Estimated by a model fitted to DFT

crystal, theory, remark, result
rhodium silicide (100) (P2₁3) on magnesium cyanamide (011̄2) (R3̄m), surrogate r2SCAN+rVV10, this method failed a lab check: work of separation, work of separation per unit area 0.63 J/m2
Pm-3m Ni3Ge(111) on P63/mmc Li3P(0001), surrogate r2SCAN+rVV10, this method failed a lab check: work of separation, work of separation per unit area 1.26 J/m2
carbon (110) (Fd3̄m) on Cu₂SiS₃ (010) (Cc), surrogate r2SCAN+rVV10, -, work of separation per unit area 1.85 J/m2
Fm-3m NbC(100) on I41/a CaWO4(001), surrogate r2SCAN+rVV10, this method failed a lab check: work of separation, work of separation per unit area 0.68 J/m2
Pm-3m TiRe(110) on Pm-3m FeRh(110), surrogate r2SCAN+rVV10, -, work of separation per unit area 5.71 J/m2
P63/mmc Ti(0001) on Pm-3m FeNi3(100), surrogate r2SCAN+rVV10, -, work of separation per unit area 6.09 J/m2
dizirconium silicide (211) (I4/mcm) on YGe (001) (Cmcm), surrogate r2SCAN+rVV10, -, work of separation per unit area 2.22 J/m2
P-3m1 Co2AlSi2(0001) on P-3m1 Nd2O3(0001), surrogate r2SCAN+rVV10, this method failed a lab check: work of separation, work of separation per unit area 1.73 J/m2
Nb₃Au (110) (Pm3̄n) on V₂GaC (0001) (P6₃/mmc), surrogate r2SCAN+rVV10, -, work of separation per unit area 4.86 J/m2
PaIr₃ (100) (Pm3̄m) on beryllium sulfide (110) (F4̄3m), surrogate r2SCAN+rVV10, this method failed a lab check: work of separation, work of separation per unit area 1.7 J/m2
copper zinc germanium selenide (101) (I4̄2m) on sodium chloride (100) (Fm3̄m), surrogate r2SCAN+rVV10, -, work of separation per unit area 0.21 J/m2
tantalum disilicide (101̄0) (P6₄22) on discandium carbide (011̄1) (P3̄m1), surrogate r2SCAN+rVV10, -, work of separation per unit area 3.09 J/m2
thallium iodide (111) (Cmcm) on cesium lead fluoride (100) (Pm3̄m), surrogate r2SCAN+rVV10, -, work of separation per unit area 0.29 J/m2
F-43m AlAs(100) on I4/mmm Ba2HfS4(001), surrogate r2SCAN+rVV10, -, work of separation per unit area 0.82 J/m2
NaScO₂ (101̄4) (R3̄m) on magnesium antimonate (001) (P4₂/mnm), surrogate r2SCAN+rVV10, -, work of separation per unit area 1.69 J/m2
I41/amd WB(001) on Fm-3m HoS(100), surrogate r2SCAN+rVV10, -, work of separation per unit area 2.01 J/m2
cerium (111) in contact with N-terminated ditantalum nitride (0001), surrogate r2SCAN+rVV10, "this method has passed no lab check, and failed one on pairs that react", interface separation energy 3.49 J/m2
molybdenum (111) (Im3̄m) on Zr₂Ni (110) (I4/mcm), surrogate r2SCAN+rVV10, -, work of separation per unit area 4.12 J/m2
RbHoSe₂ (0001) (R3̄m) on silica (101) (P4₁2₁2), surrogate r2SCAN+rVV10, -, work of separation per unit area 0.53 J/m2
titanium (0001) (P6₃/mmc) on yttrium disilicide (112̄0) (P6/mmm), surrogate r2SCAN+rVV10, -, work of separation per unit area 3.17 J/m2
MgAu (110) (Pm3̄m) on ZrW₂ (111) (Fd3̄m), surrogate r2SCAN+rVV10, -, work of separation per unit area 3.32 J/m2
I4/mcm Hf2Si(101) on P-3m1 PtSe2(0001), surrogate r2SCAN+rVV10, -, work of separation per unit area 1.76 J/m2
cerium (111) in contact with molybdenum monocarbide (101̄1), surrogate r2SCAN+rVV10, "this method has passed no lab check, and failed one on pairs that react", interface separation energy 3.48 J/m2
I4/mmm In(110) on P-62m Pd2Ge(10-10), surrogate r2SCAN+rVV10, -, work of separation per unit area 2.46 J/m2